Estimates from a network trained on simulations for possibly hypothetical materials (not calculations):

With ML-r²SCAN+D3, we obtain for amorphous Sb27Te21Se52 (remark: a learned potential made the glass) a predicted Eg excluding tail states of 1.05 eV.

Calculations on amorphous C73B14Zr13 oxide with ML-r²SCAN with HSE06's shift (remark: a learned potential made the glass; this method failed a lab check) yield a predicted Tauc gap of 5.59 eV.

Calculations on Pb8Te(0001) surface (R-3m) with ML-DFT (r2SCAN) yield a WF of 4.04 eV.

With ML-DFT (r2SCAN), we obtain for CaNa2TcF8 (Pmmm) a hole effective mass of 20.7 m0.

Calculations on β-Al1.25In0.25Ga0.5O3/β-Al0.75Ga1.25O3 on β-Al1.5Ga0.5O3(−201) with an ML model of a dielectric-dependent hybrid with spin–orbit coupling (remark: this method failed a lab check) yield a conduction-band edge of β-Al0.75Ga1.25O3 above that of β-Al1.25In0.25Ga0.5O3 of -0.10 eV.

Calculations on B2O3 (C2/m) with ML-DD-r²SCANH with spin-orbit coupling yield a predicted band gap of 10.63 eV.

With ML-r²SCAN+U, we obtain for the (001) surface of La17ScCu6O36 (C2/m) a specific surface energy of 0.96 J m⁻².

With ML-DFT (r2SCAN), we obtain for Li14Ca7Sn7S29 (P3m1) an ε∞ of 4.80.